Machine-learning estimates, not calculations

Q: What does ML-r2SCAN+rVV10 give for Fm-3m yttrium phosphide (100) covered by Fm-3m hafnium nitride (100)?
A: The work of interfacial separation is 1.31 J m-2.

Task: estimate the ML-r2SCAN+rVV10 result for P6/mmm YSi2(10-11) on P21/m Ir4Si5(100).
Answer: work of interfacial separation 2.01 J m-2

Task: estimate the ML-r2SCAN+rVV10 result for P63/mmc Zr2InN(0001) on Fd-3m SrPd2(110).
Answer: work of interfacial separation 3.36 J m-2

Task: estimate the ML-r2SCAN+rVV10 result for the lanthanum(001)/yttrium diboride (10−11) interface (remark: this method has passed no lab check, and failed one on pairs that react).
Answer: work of separation (WoS) 2.1 J m-2

Q: What does ML-r2SCAN+rVV10 give for P-4m2 InGaSb2(100) [zincblende (110)] covered by Fm-3m hafnium carbide (100) (remark: this method failed a lab check: work of separation)?
A: The work of interfacial separation is 0.96 J m-2.

Task: estimate the ML-r2SCAN+rVV10 result for Pm-3n niobium-tin(100) covered by Im-3m cesium(100).
Answer: work of interfacial separation 0.84 J m-2

Task: estimate the ML-r2SCAN+rVV10 result for I-42d magnesium silicon arsenide (110) covered by Fm-3m hafnium carbide (100) (remark: this method failed a lab check: work of separation).
Answer: work of interfacial separation 1.4 J m-2

Task: estimate the ML-r2SCAN+rVV10 result for F-43m CdSe(100) on Pm-3m Mg3NF3(100).
Answer: work of interfacial separation 0.77 J m-2

Task: estimate the ML-r2SCAN+rVV10 result for Fm-3m potassium chloride (100) covered by P-3m1 BaMg2P2(10-11).
Answer: work of interfacial separation 0.48 J m-2

Q: What does ML-r2SCAN+rVV10 give for P63/mmc Cr2AlC(0001) on I4/mcm Mo5Si3(110)?
A: The work of interfacial separation is 5.28 J m-2.

Task: estimate the ML-r2SCAN+rVV10 result for Fd-3m TiW(110) [bcc (110)] on Fm-3m Pb(111).
Answer: work of interfacial separation 2.25 J m-2

Task: estimate the ML-r2SCAN+rVV10 result for Fm-3m cobalt disilicide (110) covered by P6_3/mmc Nb2AlC(0001).
Answer: work of interfacial separation 5.11 J m-2

Q: What does ML-r2SCAN+rVV10 give for Pnma lanthanum yttrium oxide (100) covered by Fm-3m lead selenide (110)?
A: The work of interfacial separation is 1.03 J m-2.

Task: estimate the ML-r2SCAN+rVV10 result for I4/mmm Ba2ZrS4(001) covered by Ibam Ba2ZnSb2(010).
Answer: work of interfacial separation 0.89 J m-2

Task: estimate the ML-r2SCAN+rVV10 result for Fm-3m barium oxide (100) covered by Cmcm Pd3Te2(010) (remark: this method failed a lab check: work of separation).
Answer: work of interfacial separation 1.14 J m-2

Task: estimate the ML-r2SCAN+rVV10 result for Fm-3m magnesium stannide (111) covered by P6_3/mmc chromium antimonide (10-10) (remark: this method failed a lab check: work of separation).
Answer: work of interfacial separation 0.76 J m-2

Task: estimate the ML-r2SCAN+rVV10 result for I4/mmm Sm2O2Te(103) covered by F-43m TmNiSb(110).
Answer: work of interfacial separation 1.4 J m-2

Q: What does ML-r2SCAN+rVV10 give for P-4m2 InGaSb2(100) [zincblende (110)] on I-42d CuInTe2(103)?
A: The work of interfacial separation is 0.7 J m-2.

Task: estimate the ML-r2SCAN+rVV10 result for Im-3m Fe(110) on P4/mmm Ba2Nb5O9(001).
Answer: work of interfacial separation 2.08 J m-2

Task: estimate the ML-r2SCAN+rVV10 result for Fm-3m Co(100) on P63/mmc PtSn(10-10).
Answer: work of interfacial separation 2.55 J m-2

Q: What does ML-r2SCAN+rVV10 give for P2_1/c Pd7Se2(001) covered by P6_3/mmc ruthenium(10-10)?
A: The work of interfacial separation is 3.6 J m-2.

Q: What does ML-r2SCAN+rVV10 give for Pm-3m PdCu3(111) covered by P6/mmm magnesium diboride (10-11)?
A: The work of interfacial separation is 3.1 J m-2.

Q: What does ML-r2SCAN+rVV10 give for Im-3m Ir3Ge7(100) on I41/amd WB(001)?
A: The work of interfacial separation is 2.52 J m-2.

Q: What does ML-r2SCAN+rVV10 give for Cmcm Fe3Al2Si4(021) covered by Fm-3m palladium(110)?
A: The work of interfacial separation is 4.43 J m-2.